compound, symmetry, theory, result
Co8In2ScY7, "Fmmm, #69", ML-r2SCAN, average linear thermal expansion coefficient at room temperature 11.2 ppm/K
Ga2SbAs, "P-4m2, #115", ML-r2SCAN+rVV10, average linear thermal expansion coefficient at room temperature 6.6 ppm/K
CsP2AtO8, "C2/m, #12", "ML-r2SCAN, quasi-harmonic to first order", mean linear thermal expansion coefficient at room temperature from r2SCAN 15.7 ppm/K
Zr6Ni20Sb13, P-6, "ML-r2SCAN, quasi-harmonic to first order", mean linear thermal expansion coefficient at room temperature from r2SCAN 12.7 ppm/K
CdCN2, Pmm2, "ML-r2SCAN, quasi-harmonic to first order", mean linear thermal expansion coefficient at room temperature from r2SCAN 7.6 ppm/K
SiB6As, "P-1, #2", ML-r2SCAN, average linear thermal expansion coefficient at room temperature 3.2 ppm/K
CSn2O6, "I4_1/a, #88", "ML-r2SCAN, quasi-harmonic to first order", mean linear thermal expansion coefficient at room temperature from r2SCAN 4.2 ppm/K
Ag2SiGeTe4, "I-42m, #121", ML-r2SCAN+rVV10, average linear thermal expansion coefficient at room temperature 8.4 ppm/K
Sc3ZnN4, "Cmmm, #65", "ML-r2SCAN, quasi-harmonic to first order", mean linear thermal expansion coefficient at room temperature from r2SCAN 10.5 ppm/K
Ta16B15, "C2, #5", ML-r2SCAN, average linear thermal expansion coefficient at room temperature 5.0 ppm/K
Sr6Si6SnIr6, P4/mbm, "ML-r2SCAN, quasi-harmonic to first order", mean linear thermal expansion coefficient at room temperature from r2SCAN 10.7 ppm/K
Mg4P6N12Te, "I-43m, #217", "ML-r2SCAN, quasi-harmonic to first order", mean linear thermal expansion coefficient at room temperature from r2SCAN 2.4 ppm/K